Q: What does ML-r2SCAN give for Ni3Co6Ga27YLa2 [#129]?
A: The resistivity at 300 K is 38.3 μΩ cm.

Q: What does ML-r2SCAN give for Ni3Co3YbGe3P8 [#156]?
A: The resistivity at 300 K is 40.7 μΩ cm.

Task: estimate the ML-PBEsol result for ordered TbNi3In0.5Ga4.5 [#191].
Answer: resistivity at 300 K 18.1 μΩ cm

Task: estimate the ML-r2SCAN result for PtMgY [#147].
Answer: resistivity at 300 K 68 μΩ cm

Task: estimate the ML-r2SCAN result for Mo4Sc4C3N3 [#3].
Answer: resistivity at 300 K 68 μΩ cm

Q: What does ML-PBEsol give for Cd2Hf7LaN6 [#194]?
A: The resistivity at 300 K is 44.5 μΩ cm.

Q: What does ML-PBEsol give for Cu3RhMg4 [#123]?
A: The resistivity at 300 K is 6.1 μΩ cm.

Q: What does ML-r2SCAN give for Mo5Pt3Ba [#63]?
A: The resistivity at 300 K is 87 μΩ cm.

Q: What does ML-r2SCAN give for ZnAu2Ti [#225]?
A: The resistivity at 300 K is 49 μΩ cm.

Q: What does ML-r2SCAN give for Rh3Mn2Si [#166]?
A: The resistivity at 300 K is 38.0 μΩ cm.

Task: estimate the ML-r2SCAN result for Au5In4Mg6 [#12].
Answer: resistivity at 300 K 11.7 μΩ cm

Task: estimate the ML-r2SCAN result for Zn3Ga [C2/c].
Answer: resistivity at 300 K 9.1 μΩ cm

Task: estimate the ML-r2SCAN result for In4Be16Rh3Co [#215].
Answer: resistivity at 300 K 26.8 μΩ cm

Task: estimate the ML-r2SCAN result for RuNi [#221].
Answer: resistivity at 300 K 11.4 μΩ cm

Task: estimate the ML-PBEsol result for MnHfP [Pnma].
Answer: resistivity at 300 K 84 μΩ cm

Q: What does ML-r2SCAN give for Sc4HoH9 [#156]?
A: The resistivity at 300 K is 30.5 μΩ cm.

Task: estimate the ML-r2SCAN result for triiron tetrasulfide (Fe3S4) [#176].
Answer: resistivity at 300 K 123 μΩ cm

Q: What does ML-PBEsol + spin-orbit coupling give for HgTa6Hf3As6Se4 [#187]?
A: The resistivity at 300 K is 60 μΩ cm.

Task: estimate the ML-r2SCAN result for Al24MnTi7 [#38].
Answer: resistivity at 300 K 32.5 μΩ cm

Task: estimate the ML-r2SCAN result for Ga3Sc [#63].
Answer: resistivity at 300 K 18.0 μΩ cm

Task: estimate the ML-r2SCAN result for RhIn6Sb2 [P-62m].
Answer: resistivity at 300 K 42.7 μΩ cm

Q: What does ML-r2SCAN give for SiSb2Pt [#19]?
A: The resistivity at 300 K is 44.5 μΩ cm.

Q: What does ML-r2SCAN give for FeNbB [#194]?
A: The resistivity at 300 K is 37.8 μΩ cm.

Task: estimate the ML-r2SCAN result for CuBeAs2 [#62].
Answer: resistivity at 300 K 35.3 μΩ cm

Task: estimate the ML-r2SCAN result for Cs3Cr2Fe2As6Rh10 [#115].
Answer: resistivity at 300 K 64 μΩ cm

Task: estimate the ML-r2SCAN result for U3Zr8Sr3N11 [#69].
Answer: resistivity at 300 K 72 μΩ cm

Q: What does ML-PBEsol + spin-orbit coupling give for GaNbPt2 [#123]?
A: The resistivity at 300 K is 18.2 μΩ cm.

Task: estimate the ML-PBEsol result for Al2TiB6 [P6/mmm].
Answer: resistivity at 300 K 7.7 μΩ cm

Q: What does ML-r2SCAN give for ScHf4N5 [#166]?
A: The resistivity at 300 K is 17.2 μΩ cm.

Q: What does ML-PBEsol + spin-orbit coupling give for WV [#74]?
A: The resistivity at 300 K is 9.4 μΩ cm.

Q: What does ML-r2SCAN give for Al8Au6Zr [#148]?
A: The resistivity at 300 K is 20.8 μΩ cm.

Q: What does ML-r2SCAN give for Rh5Ir3V4Sc3Pm3 [#25]?
A: The resistivity at 300 K is 67 μΩ cm.